Formula  Symmetry  Case  Functional  Remark  Result
Ba$_{3}$P$_{2}$Se$_{8}$  P$\bar{3}$m1  -  ML-r²SCAN+rVV10  -  estimated band gap including spin-orbit coupling 0.9 eV
Li3Ga2O3(BO3)  P31m  -  ML-r²SCAN+rVV10  -  cell volume per atom 9.4 Å^3/atom
Y$_{2}$Si$_{6}$PoSe$_{5}$S$_{9}$  R3m  -  ML-r²SCAN + spin-orbit coupling  -  valence-band linear Rashba/Dresselhaus spin-splitting coefficient 0.109 eV Å
CdGa30P30S  R3  Cd on P's site, in the growth that favours it most  ML-r²SCAN with HSE06 band edges  further charges may be stable  defect formation energy at the valence band maximum (q = 0) 2.7 eV